1. Mg2SiO4 in Fd-3m, Pt on O's site: ML-HSE06 (remark: further charges may be stable) transition level above valence band (0/-1) 5.1 eV
2. Ga2Te3 in Cc, Cr on Ga's site: ML-r²SCAN+rVV10 with HSE06 band edges (remark: further charges may be stable) transition level above valence band (0/-1) 0.6 eV
3. Ag3NbO4 in P-43m, In on Nb's site: ML-r²SCAN+rVV10 with HSE06 band edges (remark: further charges may be stable) transition level above valence band (0/-1) 0.9 eV
4. LaCe₂YMgBeN₆ in P1̄, antisite La on the N sublattice: ML-DD-RSH-CAM (remark: further charges may be stable) transition level above valence band (0/-1) 1.8 eV
5. Cu₂CdGeSe₂S₂ in C2, N incorporated on the S sublattice: ML-r²SCAN with HSE06 band edges (remark: further charges may be stable) transition level above valence band (0/-1) 0.2 eV
6. yttrium molybdate in Pbcn, Zr incorporated on the Y sublattice: ML-r²SCAN with HSE06 band edges (remark: further charges may be stable) transition level above valence band (0/-1) 5.3 eV
7. molybdenum ditelluride in P6₃/mmc, N incorporated on the Te sublattice: ML-HSE06 (remark: further charges may be stable) transition level above valence band (0/-1) 0.5 eV
8. Na3BN2 in P21/c, Ce on Na's site: ML-HSE06 (remark: further charges may be stable) transition level above valence band (0/-1) 3.1 eV
9. P6H12O2 in P-1, H vacancy: ML-HSE06 (remark: further charges may be stable) transition level above valence band (0/-1) 3.3 eV
10. Ga₂GeO₅ in Cmcm, Sb incorporated on the Ge sublattice: ML-r²SCAN with HSE06 band edges (remark: further charges may be stable) transition level above valence band (0/-1) 4.3 eV
11. magnesium peroxide in C2/c, C incorporated on the O sublattice: ML-r²SCAN with HSE06 band edges (remark: further charges may be stable) transition level above valence band (0/-1) 4.0 eV
12. Ta₉AsO₂₅ in I4̄, antisite As on the Ta sublattice: ML-HSE06 (remark: further charges may be stable) transition level above valence band (0/-1) 3.0 eV
13. Bi₂ZnZrO₆ in R3, C incorporated on the O sublattice: ML-r²SCAN with HSE06 band edges (remark: further charges may be stable) transition level above valence band (0/-1) 2.3 eV
14. Zn₂TeS in Cm, Li incorporated on the Zn sublattice: ML-r²SCAN with HSE06 band edges (remark: further charges may be stable) transition level above valence band (0/-1) 0.0 eV
15. Al₂(CN₂)₃ in R3̄c, Mg incorporated on the Al sublattice: ML-DD-RSH-CAM (remark: further charges may be stable) transition level above valence band (0/-1) 1.2 eV
16. Mg3N2 in Ia-3, Ni on Mg's site: ML-r²SCAN with HSE06 band edges (remark: further charges may be stable) transition level above valence band (0/-1) 2.4 eV
17. calcium borophosphate in P3₁21, P interstitial: ML-r²SCAN with HSE06 band edges (remark: further charges may be stable) transition level above valence band (0/-1) 4.4 eV
18. Y₂ZnS₄ in Pnma, N incorporated on the S sublattice: ML-r²SCAN with HSE06 band edges (remark: further charges may be stable) transition level above valence band (0/-1) 0.5 eV
19. tin(IV) selenite in P2₁/c, N incorporated on the O sublattice: ML-HSE06 (remark: further charges may be stable) transition level above valence band (0/-1) 2.3 eV
20. Ba3Si2As4 in C2/c, Ge on As's site: ML-HSE06 (remark: further charges may be stable) transition level above valence band (0/-1) 0.9 eV
21. copper cadmium germanium sulfide in Pmn2₁, Li incorporated on the Cd sublattice: ML-HSE06 (remark: further charges may be stable) transition level above valence band (0/-1) 0.1 eV
22. alumina in C2/m, Cr incorporated on the Al sublattice: ML-HSE06 (remark: further charges may be stable) transition level above valence band (0/-1) 5.1 eV
23. Mg2Cd3TeO4 in I-4m2, Li on Mg's site: ML-HSE06 (remark: further charges may be stable) transition level above valence band (0/-1) 0.2 eV